- CaY2Te4 [C2/m, no. 12]: ML-r2SCAN and r2SCAN+rVV10 optical permittivity ε_opt 7.1
- GeB2O4 [Pbcn, no. 60]: ML-HSE06 optical permittivity ε_opt 3.2
- NdCO3 [Pnma, no. 62]: ML-HSE06 optical permittivity ε_opt 3.4
- Sc14Ti9N2O36 [I-4m2, no. 119]: ML-r2SCANh optical permittivity ε_opt 4.7